Learned estimates of DFT results (not simulated directly):

InAs0.9375Sb0.0625/GaAs on InAs(110) by ML-HSE06 + spin-orbit coupling (remark: this method failed a lab check) → E$_c$(GaAs) - E$_c$(InAs$_{0.9375}$Sb$_{0.0625}$) -0.05 eV
GaAsSb (Sb content 75%)/AlSb, coherently strained to (110)-oriented GaSb by ML-HSE06 + spin-orbit coupling (remark: this method failed a lab check) → E$_c$(AlSb) - E$_c$(GaAs$_{0.25}$Sb$_{0.75}$) 0.80 eV
AlGaAs (Al content 37.5%)/Al$_{0.75}$Ga$_{0.25}$P$_{0.3125}$Sb$_{0.6875}$, coherently strained to (001)-oriented GaSb by ML-HSE06 + spin-orbit coupling (remark: this method failed a lab check) → E$_c$(Al$_{0.75}$Ga$_{0.25}$P$_{0.3125}$Sb$_{0.6875}$) - E$_c$(Al$_{0.375}$Ga$_{0.625}$As) 0.50 eV
In$_{0.4375}$Al$_{0.5625}$As$_{0.25}$P$_{0.75}$/SiGe (Ge content 87.5%), coherently strained to (110)-oriented Ge by ML-HSE06 + spin-orbit coupling (remark: this method failed a lab check) → E$_c$(Si$_{0.125}$Ge$_{0.875}$) - E$_c$(In$_{0.4375}$Al$_{0.5625}$As$_{0.25}$P$_{0.75}$) -0.11 eV